Estimates for ideal, clean interfaces

## Hf(0001) on KCl(110)
ML-r2SCAN+rVV10 results
remark: this method failed a lab check: a work of adhesion's change between two substrates
ideal work of separation (W_sep): 0.72 J m⁻²

## I4/mmm TiH2(101) on I-42d ZnCN2(110)
ML-r2SCAN+rVV10 results
remark: this method failed a lab check: work of separation
separation work: 0.77 J m⁻²

## tetragonal AlInAs2(001) [zincblende (100)] on top of orthorhombic Sr3As4(110)
ML-r2SCAN+rVV10 results
separation work: 0.95 J m⁻²

## orthorhombic PtGe2(110) on top of orthorhombic Ag2BaSnSe4(010)
ML-r2SCAN+rVV10 results
remark: this method failed a lab check: work of separation
separation work: 0.74 J m⁻²

## cubic YRh2(100) on top of cubic PtIn2(111)
ML-r2SCAN+rVV10 results
separation work: 2.68 J m⁻²

## tetragonal V3S(110) on top of tetragonal MnF2(100)
ML-r2SCAN+rVV10 results
remark: this method failed a lab check: work of separation
separation work: 1.36 J m⁻²

## cubic LuPd(111) on top of rhombohedral Sb2Te2Se(0001)
ML-r2SCAN+rVV10 results
remark: this method failed a lab check: work of separation
separation work: 2.25 J m⁻²

## I41md NbAs(001) on Fm-3m Co2MnGa(100)
ML-r2SCAN+rVV10 results
separation work: 4.49 J m⁻²

## rhombohedral RbLaO2(10-14) on top of orthorhombic La3TaO7(001)
ML-r2SCAN+rVV10 results
separation work: 1.31 J m⁻²

## cubic ThGe(100) on top of W(100) [Pm-3n]
ML-r2SCAN+rVV10 results
separation work: 3.45 J m⁻²

## R-3m NaYS2(0001) on P21/m PbTi3O7(101)
ML-r2SCAN+rVV10 results
separation work: 0.69 J m⁻²

## tetragonal NbGa3(001) on top of orthorhombic Y3Ge5(011)
ML-r2SCAN+rVV10 results
separation work: 2.16 J m⁻²

## Cr(110) on Ti-terminated Ti5Si3(10−11)
ML-r2SCAN+rVV10 results
remark: this method has passed no lab check, and failed one on pairs that react
ideal work of separation (W_sep): 3.65 J m⁻²

## P-6m2 NbN(10-10) on I4/mmm Y2BiO2(001)
ML-r2SCAN+rVV10 results
separation work: 2.93 J m⁻²

## P6222 NbGe2(0001) on R-3 BaSnF6(11-20)
ML-r2SCAN+rVV10 results
remark: this method failed a lab check: work of separation
separation work: 0.85 J m⁻²

## P4/mmm TiAl(001) on P-3m1 PtTe2(0001)
ML-r2SCAN+rVV10 results
separation work: 2.41 J m⁻²

## cubic HoMg(110) on top of tetragonal TiAl(110)
ML-r2SCAN+rVV10 results
separation work: 2.33 J m⁻²

## tetragonal BaS3(100) on top of cubic MgSe(100)
ML-r2SCAN+rVV10 results
separation work: 0.38 J m⁻²

## cubic SrTl(110) on top of cubic VN(100)
ML-r2SCAN+rVV10 results
separation work: 1.28 J m⁻²

## cubic YZn(100) on top of tetragonal TaO2(100)
ML-r2SCAN+rVV10 results
separation work: 2.17 J m⁻²

## TiN(001) on Bi2O3(−101) (bismite structure)
ML-r2SCAN+rVV10 results
remark: this method failed a lab check: a work of adhesion's change between two substrates
ideal work of separation (W_sep): 1.26 J m⁻²

## monoclinic MoO2(010) on top of hexagonal MoC(11-20)
ML-r2SCAN+rVV10 results
separation work: 2.65 J m⁻²

## cubic Fe4N(110) on top of tetragonal RuO2(110)
ML-r2SCAN+rVV10 results
separation work: 3.82 J m⁻²

## cubic AlP(110) on top of cubic MgSe2(110)
ML-r2SCAN+rVV10 results
separation work: 1.1 J m⁻²